According to ML-r2SCAN meta-GGA, La6YMg5Pt2 [I212121, No. 24] has an incompressibility of 42.4 GPa. At the ML-r2SCAN meta-GGA level, Ca2Ir2Ga [Immm, No. 71] shows an incompressibility of 99 GPa.